Surrogate-model predictions

formula & theory & remark & result \\
\hline
YH₂(110) deposited on AgI(110) & ML-r2SCAN+rVV10 & this method failed a lab check: work of separation & work per unit area to separate the interface into two free surfaces 1.18 J/m² \\
ScAlO₃(100) deposited on SrTe(100) & ML-r2SCAN+rVV10 & - & work per unit area to separate the interface into two free surfaces 1.09 J/m² \\
Fm-3m LiF(100) on R-3m NiBr2(0001) & ML-r2SCAN+rVV10 & - & work per unit area to separate the interface into two free surfaces 0.24 J/m² \\
I4/mmm In(110) on Fm-3m NaCl(100) & ML-r2SCAN+rVV10 & this method failed a lab check: work of separation & work per unit area to separate the interface into two free surfaces 0.24 J/m² \\
Pm-3m Cu3Au(100) on C2221 Y3TaO7(010) & ML-r2SCAN+rVV10 & this method failed a lab check: work of separation & work per unit area to separate the interface into two free surfaces 1.03 J/m² \\
LaNi₂(110) deposited on V₃Sn(100) & ML-r2SCAN+rVV10 & - & work per unit area to separate the interface into two free surfaces 3.34 J/m² \\
Fm-3m Rh(110) on Pmmn RuB2(001) & ML-r2SCAN+rVV10 & - & work per unit area to separate the interface into two free surfaces 4.74 J/m² \\
R3m NiS(10-11) on Fddd TiSi2(111) & ML-r2SCAN+rVV10 & - & work per unit area to separate the interface into two free surfaces 2.04 J/m² \\
Co(0001)/tugarinovite-structured WO₂(100) & ML-r2SCAN+rVV10 & this method has passed no lab check, and failed one on pairs that react & reversible work per unit area to separate the interface into two free surfaces 2.25 J/m² \\
Lu(10-11) deposited on AgBr(111) & ML-r2SCAN+rVV10 & this method failed a lab check: work of separation & work per unit area to separate the interface into two free surfaces 2.5 J/m² \\
CoSi₂(111) deposited on tetragonal MoO₂(101) & ML-r2SCAN+rVV10 & - & work per unit area to separate the interface into two free surfaces 2.08 J/m² \\
Im-3m W(110) on Fm-3m RbCl(100) & ML-r2SCAN+rVV10 & this method failed a lab check: work of separation & work per unit area to separate the interface into two free surfaces 0.33 J/m² \\
SrNbO₃(100) deposited on PtSb(10-10) & ML-r2SCAN+rVV10 & - & work per unit area to separate the interface into two free surfaces 1.49 J/m² \\
CuGaS₂(110) deposited on LaYO₃(100) & ML-r2SCAN+rVV10 & - & work per unit area to separate the interface into two free surfaces 1.06 J/m² \\
CsCuO(110) deposited on RbTmO₂(0001) & ML-r2SCAN+rVV10 & - & work per unit area to separate the interface into two free surfaces 0.6 J/m² \\
LaFeO₃(100) deposited on CaZrO₃(100) & ML-r2SCAN+rVV10 & - & work per unit area to separate the interface into two free surfaces 2.98 J/m² \\